{"compound": "Rh7Zn2O12", "space_group": "I41/amd, #141", "method": "ML-r2SCAN+U", "effective mass of electrons [mₑ]": 1.59}